Machine-learning estimates, not calculations

- 4H-SiC, nearest-neighbour configuration of Mg at a site normally held by Si and the Pd-on-C substitution: estimated HSE06 (remark: shallow levels aren't counted) E(0/-1) − E_VBM 1.7 eV